| Crystal | Space group | Theory | E_f [eV/atom] |
|---|---|---|---|
| TlBa2Cu2RhO7 | Pmm2 | ML-r2SCAN | -1.50 |